Neither calculated nor measured, every value below is a machine-learned model's estimate of what the named method would find. Some random noise has been added.

If ML-HSE is used for Sn_{W}-Pt_{i} in 2H-tungsten diselenide (P63/mmc), the resulting complex binding energy (neutral defects, positive = bound) is 1.5 eV.
In ML-HSE, the pairing energy for neutral defects (positive if bound) associated with Hᵢ-Cuᵢ in boron nitride (F4̄3m, #216) is about 2.6 eV.
Property: binding energy E_b (neutral pair from neutral constituents, positive if bound); system: a Fe-on-Ti substitution next to a Re-on-Ti substitution in anatase titanium dioxide (I4_1/amd, #141); ML-HSE value: 1.7 eV.
Note on vanadium substituting for copper neighboring hydrogen substituting for oxygen in cuprite Cu$_{2}$O: association energy (neutral defects, positive means attraction) with ML-HSE is 1.1 eV.
Result for S on N's site next to Ta on Al's site in wurtzite AlN (P63mc), ML-HSE level, binding energy E$_{b}$ (energy cost of separating the pair) for neutral pair from neutral constituents: -0.1 eV.
System: a defect pair of a N atom occupying an O lattice site and a C atom occupying an Y lattice site in C-type Y<sub>2</sub>O<sub>3</sub>; functional: ML-HSE; binding energy E<sub>b</sub> for neutral defects (positive if bound): 6.1 eV.
We consider Zn on Si's site next to interstitial H in α-quartz SiO2 (P3221), for which the ML-HSE binding energy (positive if they attract) (between neutral defects) is 6.51 eV.
Q: What is the ML-HSE binding energy (drop in energy from two distant neutral defects to one neutral pair) for the first-neighbour pair formed by an adsorbed chlorine atom and substitutional ruthenium on the W site in ML WS$_2$? A: 1.03 eV.
Modelling C on O's site next to interstitial Sc in rutile GeO2 (P42/mnm) with ML-HSE, one finds that the complex binding energy for neutral pair from neutral constituents (positive = bound) is about 3.1 eV.
Entry for the Ge–Sb complex (Ge(Zn)–Sb(O)) in B4 ZnO: ML-HSE pair binding energy (neutral pair from neutral constituents, positive means attraction) = about 1.67 eV.
Going by ML-HSE, the pairing energy for neutral pair from neutral constituents (positive = bound) for the (Ag_i–As_Zn) defect complex in monoclinic IGZO (No. 10, an ordered alloy) should be 0.87 eV.
ML-HSE puts the pair binding energy (neutral defects, energy cost of separating the pair) for a Ge vacancy defect next to a Cu interstitial defect in quartz-type germanium(IV) oxide at about 6.86 eV.
The predicted pairwise binding energy for the first-neighbour pair formed by a single manganese atom replacing W and substitutional zirconium on the W site in ML WS$_2$ (remark: all defects neutral), using ML-HSE, is 0.83 eV.
If ML-HSE is used for a chlorine-for-oxygen substitution complexed with an aluminum monovacancy (Cl<sub>O</sub>–V<sub>Al</sub>) in corundum (aluminum oxide), the resulting binding energy (positive if they attract) (between neutral defects) is 8.34 eV.
For a system consisting of substitutional Sb on the C site neighboring Ti at an interstitial site in 4H-silicon carbide, the ML-HSE pairing energy (positive means attraction) for neutral pair from neutral constituents is 0.87 eV.
For reference, the ML-HSE binding energy of the complex (energy cost of separating the pair) for neutral pair from neutral constituents for Zn_i–Mn_Mg in magnesium monoxide (Fm-3m) is 2.8 eV.
Using ML-HSE, we find that the association energy for neutral pair from neutral constituents (> 0 is attractive) for Ta replacing In next to H in an interstitial position (Ta_{In}–H_{i}) in monoclinic InGaZnO4 (P2/m, an ordered alloy) is -0.11 eV.
